{"compound": "Ag2HfF6", "space_group": "P21/c", "system": "Ag and Hf on each other's sites, charge: 0", "method": "ML-r2SCAN", "energy to exchange two nearby atoms [eV]": 1.90}